Output of a DFT surrogate:

At the ML-DFT (r2SCAN) level, Mg5Ca (space group C2/m) shows a Fermi-surface rms average of vF of 8 ×10⁵ m/s.